Estimated by a model fitted to DFT

tetragonal FePt(001)/hexagonal Hf(0001) interface
functional: ML-r²SCAN+rVV10
interfacial work of separation: 5.7 J m-2

P3121 IrGe4(0001) on Cmcm YGe(001)
functional: ML-r²SCAN+rVV10
interfacial work of separation: 2 J m-2

R-3m PtCoO2(0001) on Fm-3m Li2Se(111)
functional: ML-r²SCAN+rVV10
remark: this method failed a lab check: work of separation
interfacial work of separation: 1.8 J m-2

Fm-3m Pd(110) on P6/mmm MgB2(10-11)
functional: ML-r²SCAN+rVV10
interfacial work of separation: 3.7 J m-2

tetragonal Mn2Au(001)/cubic NbIr3(110) interface
functional: ML-r²SCAN+rVV10
interfacial work of separation: 4.8 J m-2

Pm-3n Mo3Ga(111) on Fd-3m Si(111)
functional: ML-r²SCAN+rVV10
remark: this method failed a lab check: work of separation
interfacial work of separation: 4.2 J m-2

Be(0001) on WSi2(101) (molybdenum disilicide structure)
functional: ML-r²SCAN+rVV10
remark: this method has passed no lab check, and failed one on pairs that react
interfacial work of separation: 2.8 J m-2

cubic YbPd(111)/orthorhombic PdGe(101) interface
functional: ML-r²SCAN+rVV10
interfacial work of separation: 2.8 J m-2

cubic PaN(100)/tetragonal Ag2BaGeS4(001) interface
functional: ML-r²SCAN+rVV10
remark: this method failed a lab check: work of separation
interfacial work of separation: 1.7 J m-2

tetragonal BaTe2(101)/monoclinic Ba2TiO4(010) interface
functional: ML-r²SCAN+rVV10
interfacial work of separation: 0.6 J m-2

P63/mmc Ti2GaC(0001) on Pnnm FeP2(001)
functional: ML-r²SCAN+rVV10
remark: this method failed a lab check: work of separation
interfacial work of separation: 4.4 J m-2

Ce(111) on a Ti-ended CaTiO3(010) (orthorhombic perovskite structure) substrate
functional: ML-r²SCAN+rVV10
remark: this method failed a lab check: a work of adhesion's change between two substrates
interfacial work of separation: 2.3 J m-2

P-3m1 Ta2C(0001) on Fm-3m K2Se(110)
functional: ML-r²SCAN+rVV10
remark: this method failed a lab check: work of separation
interfacial work of separation: 1.2 J m-2

trigonal Ti3O(10-10)/tetragonal Ta2Ni(101) interface
functional: ML-r²SCAN+rVV10
interfacial work of separation: 4.1 J m-2

cubic Cu(110)/hexagonal NiSb(10-10) interface
functional: ML-r²SCAN+rVV10
interfacial work of separation: 1.9 J m-2

Fm-3m ScAs(100) on F-43m VFeSb(100)
functional: ML-r²SCAN+rVV10
remark: this method failed a lab check: work of separation
interfacial work of separation: 2.7 J m-2

hexagonal TiB2(0001)/trigonal Mg4Ta2O9(0001) interface
functional: ML-r²SCAN+rVV10
remark: this method failed a lab check: work of separation
interfacial work of separation: 2.7 J m-2

cubic PdSb2(111)/hexagonal MgB2(10-11) interface
functional: ML-r²SCAN+rVV10
interfacial work of separation: 2.2 J m-2

monoclinic PbTi3O7(100)/orthorhombic Au2O3(010) interface
functional: ML-r²SCAN+rVV10
interfacial work of separation: 1.4 J m-2

hexagonal ZnO(11-20)/hexagonal MoSe2(0001) interface
functional: ML-r²SCAN+rVV10
interfacial work of separation: 0.4 J m-2

Pm-3m BaMoO3(110) on Pm-3m FeRh(110)
functional: ML-r²SCAN+rVV10
interfacial work of separation: 2 J m-2

P63/mmc Dy(10-11) on P63/mmc Ti3Al(10-10)
functional: ML-r²SCAN+rVV10
interfacial work of separation: 2.9 J m-2

tetragonal HfH2(101)/monoclinic Ni3Sn4(001) interface
functional: ML-r²SCAN+rVV10
interfacial work of separation: 2.1 J m-2

Pm-3m NbO(100) on P63/mmc K3As(0001)
functional: ML-r²SCAN+rVV10
remark: this method failed a lab check: work of separation
interfacial work of separation: 0.9 J m-2

hexagonal NbB2(11-20)/hexagonal AlB2(10-11) interface
functional: ML-r²SCAN+rVV10
interfacial work of separation: 2.8 J m-2

Fm-3m TaC(100) on I-42d CuPN2(101)
functional: ML-r²SCAN+rVV10
remark: this method failed a lab check: work of separation
interfacial work of separation: 2.2 J m-2

orthorhombic Y3TaO7(110)/tetragonal GdVO4(100) interface
functional: ML-r²SCAN+rVV10
interfacial work of separation: 1.6 J m-2

cubic LaCd(110)/cubic Pt(111) interface
functional: ML-r²SCAN+rVV10
interfacial work of separation: 4 J m-2

cubic LiCl(100)/cubic NiO(100) interface
functional: ML-r²SCAN+rVV10
interfacial work of separation: 0.5 J m-2

Fm-3m TaC(100) on Pa-3 RuTe2(100)
functional: ML-r²SCAN+rVV10
remark: this method failed a lab check: work of separation
interfacial work of separation: 1.2 J m-2

hexagonal Nb2AlC(10-10)/cubic DyH2(111) interface
functional: ML-r²SCAN+rVV10
interfacial work of separation: 1.7 J m-2

cubic GaP(100)/trigonal Ho2O2Se(01-11) interface
functional: ML-r²SCAN+rVV10
interfacial work of separation: 0.8 J m-2